Approximate values: calculated results with some random noise added.

The approximate HSE06 value of the complex binding energy for Fermi level at the conduction band minimum (energy cost of separating the pair) for N on As's site next to Si on As's site in zinc-blende GaAs (F-43m) is 0.13 eV.
According to approximate r2SCAN, the complex binding energy for (S_{C}-Sn_{C})× formed from S_{C}× + Sn_{C}× (energy cost of separating the pair) for a defect pair of a S substitutional and a Sn substitutional (S_{C}–Sn_{C}) in diamond (C) (remark: S_C–Sn_C(0) has rearranged away from the named sites; the host may rearrange around S_C–Sn_C(0); S_C–Sn_C(0) may not be converged) equals about 0.84 eV.
The complex binding energy for (N_{C}-V_{C})′′ formed from N_{C}′ + V_{C}′ (energy cost of separating the pair) that approximate HSE06 assigns to the nitrogen–vacancy centre (N_{C}–V_{C}) in C (Fd3̄m) is about 4.49 eV.
Turning to a defect pair of C incorporated on the N sublattice and a N vacancy (C_{N}–V_{N}) in sinoite (Si₂N₂O) (remark: C_N–v_N(0) can rearrange into a lower defect; C_N–v_N can rearrange into a lower defect; v_N can rearrange into a lower defect), the approximate HSE06 complex binding energy for (C_{N}-V_{N})× formed from C_{N}′ + V_{N}• (energy cost of separating the pair) amounts to 1.3 eV.
Based on approximate HSE06, the complex binding energy for Fermi level at the host's own trapped hole's level (energy cost of separating the pair) for a defect pair of Cl incorporated on the O sublattice and Mg incorporated on the Zr sublattice (Cl_{O}–Mg_{Zr}) in monoclinic ZrO₂ (remark: the host may rearrange around Cl_O(+3); the host may rearrange around Mg_Zr(+2)) is estimated at 0.77 eV.
Question: For a defect pair of As incorporated on the Si sublattice and a Si vacancy (As_{Si}–V_{Si}) in low quartz (SiO₂) (remark: As_Si–v_Si(+1) may not be converged), what is the complex binding energy for (As_{Si}-V_{Si})• formed from As_{Si}• + V_{Si}× (energy cost of separating the pair) in approximate PBE0? Answer: about 0.7 eV.
Property: complex binding energy for (B_{C}-Ga_{Si})′ formed from B_{C}× + Ga_{Si}′ (energy cost of separating the pair); system: B on C's site next to Ga on Si's site in 4H-SiC (P63mc); approximate HSE06 value: about 0.6 eV.
The approximate HSE06 data give the complex binding energy for (Ga_{Si}-V_{C})• formed from Ga_{Si}′ + V_{C}•• (energy cost of separating the pair) for a defect pair of Ga incorporated on the Si sublattice and a C vacancy (Ga_{Si}–V_{C}) in 4H-SiC as 2.0 eV.
Modelling a defect pair of B incorporated on the Ga sublattice and a Ga vacancy (B_{Ga}–V_{Ga}) in zinc-blende GaAs (F4̄3m) (remark: B_Ga–v_Ga can rearrange into a lower defect; v_Ga can rearrange into a lower defect) with approximate HSE06, one finds that the complex binding energy for (B_{Ga}-V_{Ga})′ formed from B_{Ga}× + V_{Ga}′ (energy cost of separating the pair) is -0.3 eV.
The complex binding energy for (La_{Zr}-N_{O})• formed from La_{Zr}′ + N_{O}•• (energy cost of separating the pair) obtained with approximate HSE06 for a defect pair of La incorporated on the Zr sublattice and N incorporated on the O sublattice (La_{Zr}–N_{O}) in monoclinic ZrO₂ (P2₁/c) is 0.96 eV.
For reference, the approximate HSE06 complex binding energy for (Mg_{In}-Mg_{In})× formed from Mg_{In}× + Mg_{In}× (energy cost of separating the pair) for a defect pair of Mg incorporated on the In sublattice and Mg incorporated on the In sublattice (Mg_{In}–Mg_{In}) in bixbyite In₂O₃ (Ia3̄) is 1.9 eV.
The approximate HSE06 number for the complex binding energy for (S_{As}-Se_{As})•• formed from S_{As}• + Se_{As}• (energy cost of separating the pair) of a defect pair of S incorporated on the As sublattice and Se incorporated on the As sublattice (S_{As}–Se_{As}) in zinc-blende GaAs is about -0.01 eV.
In approximate HSE06, the complex binding energy for Fermi level at the valence band maximum (energy cost of separating the pair) associated with a defect pair of interstitial O and interstitial O (Oᵢ–Oᵢ) in corundum (Al₂O₃) (remark: the host may rearrange around O_i(+2)) is about -0.39 eV.
